Estimated by a model fitted to DFT

| Formula | Functional | Interface separation energy [J m⁻²] |
|---|---|---|
| rhombohedral CaGa2As2 (11-20) with a cubic GaSb (100) overlayer | ML-predicted r2SCAN+rVV10 | 0.85 |